Neural-network predictions for known or invented materials (not simulated directly)

We ran an ML model of a dielectric-dependent hybrid+SOC on the interface of PbSn<sub>0.75</sub>Ti<sub>0.25</sub>O<sub>3</sub> with SrSnO<sub>3</sub>, strained to Ba<sub>0.5</sub>Ca<sub>0.5</sub>HfO<sub>3</sub> (001) (remark: this method failed a lab check) and found that its valence-band edge of PbSn<sub>0.75</sub>Ti<sub>0.25</sub>O<sub>3</sub> above that of SrSnO<sub>3</sub> is 1.2 eV.

We ran an ML model of a dielectric-dependent hybrid+SOC on Sr0.5Ca0.5HfO3/SrSnO3 on KTaO3(001) (remark: this method failed a lab check) and found that its valence-band edge of Sr<sub>0.5</sub>Ca<sub>0.5</sub>HfO<sub>3</sub> above that of SrSnO<sub>3</sub> is 0.3 eV.

When BaTiO3/LaAl0.5Sc0.5O3 on SrSnO3(001) is calculated with an ML model of a dielectric-dependent hybrid+SOC (remark: this method failed a lab check), the valence-band edge of BaTiO<sub>3</sub> above that of LaAl<sub>0.5</sub>Sc<sub>0.5</sub>O<sub>3</sub> is 0.3 eV.

We ran an ML model of a dielectric-dependent hybrid+SOC on the junction between potassium niobate and KTa0.75Nb0.25O3 on BiAl0.25Sc0.75O3(001) (remark: this method failed a lab check) and found that its valence-band edge of KNbO<sub>3</sub> above that of KTa<sub>0.75</sub>Nb<sub>0.25</sub>O<sub>3</sub> is 0.2 eV.

When the interface of BaSnO<sub>3</sub> with BaSn<sub>0.5</sub>Ge<sub>0.5</sub>O<sub>3</sub>, strained to KTa<sub>0.5</sub>Nb<sub>0.5</sub>O<sub>3</sub> (001) is calculated with an ML model of a dielectric-dependent hybrid+SOC (remark: this method failed a lab check), the valence-band edge of BaSnO<sub>3</sub> above that of BaSn<sub>0.5</sub>Ge<sub>0.5</sub>O<sub>3</sub> is -0.5 eV.

When the interface of PbZr<sub>0.5</sub>Sn<sub>0.5</sub>O<sub>3</sub> with SrZrO<sub>3</sub>, strained to SrTiO<sub>3</sub> (001) is calculated with an ML model of a dielectric-dependent hybrid+SOC (remark: this method failed a lab check), the valence-band edge of PbZr<sub>0.5</sub>Sn<sub>0.5</sub>O<sub>3</sub> above that of SrZrO<sub>3</sub> is 1.1 eV.

When the interface of Ba<sub>0.5</sub>Sr<sub>0.5</sub>Zr<sub>0.75</sub>Hf<sub>0.25</sub>O<sub>3</sub> with La<sub>0.5</sub>Y<sub>0.5</sub>ScO<sub>3</sub>, strained to SrSnO<sub>3</sub> (001) is calculated with an ML model of a dielectric-dependent hybrid+SOC (remark: this method failed a lab check), the valence-band edge of Ba<sub>0.5</sub>Sr<sub>0.5</sub>Zr<sub>0.75</sub>Hf<sub>0.25</sub>O<sub>3</sub> above that of La<sub>0.5</sub>Y<sub>0.5</sub>ScO<sub>3</sub> is -0.5 eV.

We ran an ML model of a dielectric-dependent hybrid+SOC on the interface of SrHf<sub>0.5</sub>Ti<sub>0.5</sub>O<sub>3</sub> with Sr<sub>0.5</sub>Pb<sub>0.5</sub>TiO<sub>3</sub>, strained to Y<sub>0.5</sub>Bi<sub>0.5</sub>ScO<sub>3</sub> (001) (remark: this method failed a lab check) and found that its valence-band edge of SrHf<sub>0.5</sub>Ti<sub>0.5</sub>O<sub>3</sub> above that of Sr<sub>0.5</sub>Pb<sub>0.5</sub>TiO<sub>3</sub> is -1.2 eV.

We ran an ML model of a dielectric-dependent hybrid+SOC on LaAl0.75Sc0.25O3/YInO3 on CaHf0.75Ti0.25O3(001) (remark: this method failed a lab check) and found that its valence-band edge of LaAl<sub>0.75</sub>Sc<sub>0.25</sub>O<sub>3</sub> above that of YInO<sub>3</sub> is -0.2 eV.

When the interface of SrZrO<sub>3</sub> with PbZr<sub>0.75</sub>Sn<sub>0.25</sub>O<sub>3</sub>, strained to Sr<sub>0.5</sub>Pb<sub>0.5</sub>ZrO<sub>3</sub> (001) is calculated with an ML model of a dielectric-dependent hybrid+SOC (remark: this method failed a lab check), the valence-band edge of SrZrO<sub>3</sub> above that of PbZr<sub>0.75</sub>Sn<sub>0.25</sub>O<sub>3</sub> is -1.1 eV.

When the interface of PbHfO<sub>3</sub> with CaSnO<sub>3</sub>, strained to YInO<sub>3</sub> (001) is calculated with an ML model of a dielectric-dependent hybrid+SOC (remark: this method failed a lab check), the valence-band edge of PbHfO<sub>3</sub> above that of CaSnO<sub>3</sub> is 1.5 eV.

When the interface of KSbO<sub>3</sub> with Ba<sub>0.5</sub>Pb<sub>0.5</sub>Zr<sub>0.75</sub>Ge<sub>0.25</sub>O<sub>3</sub>, strained to SrTiO<sub>3</sub> (001) is calculated with an ML model of a dielectric-dependent hybrid+SOC (remark: this method failed a lab check), the valence-band edge of KSbO<sub>3</sub> above that of Ba<sub>0.5</sub>Pb<sub>0.5</sub>Zr<sub>0.75</sub>Ge<sub>0.25</sub>O<sub>3</sub> is -1.2 eV.